Task: estimate the ML-r2SCAN result for tetragonal Pd<sub>4</sub>MnLa<sub>5</sub> [P4/mmm].
Answer: incompressibility 64 GPa

Task: estimate the ML-r2SCAN result for Ca4CdF10 [Cm].
Answer: incompressibility 93 GPa

Task: estimate the ML-r2SCAN result for orthorhombic In<sub>3</sub>Zr<sub>10</sub>Hf<sub>8</sub> [Immm].
Answer: incompressibility 100 GPa

Task: estimate the ML-r2SCAN result for cubic Co<sub>3</sub>LaB [Pm-3m].
Answer: incompressibility 128 GPa

Task: estimate the ML-r2SCAN result for tetragonal AlIrZrTa [I-4m2].
Answer: incompressibility 187 GPa

Q: What does ML-r2SCAN give for tetragonal Ir<sub>4</sub>NiLa<sub>2</sub>Ge<sub>3</sub> [P-4m2]?
A: The incompressibility is 167 GPa.

Q: What does ML-r2SCAN give for tetragonal Pt<sub>9</sub>RhCo<sub>2</sub> [P4/mmm]?
A: The incompressibility is 252 GPa.

Q: What does ML-r2SCAN give for CaLaZn4 [Immm]?
A: The incompressibility is 52 GPa.